# Approximate values from a learned model for known or invented materials

crystal, symmetry, theory, colour CIELAB (L*)
YLaPdAu, "Amm2, orthorhombic", ML-r2SCAN, 73.6
CoPdBi4, "P2/m, monoclinic", ML-r2SCAN, 83.2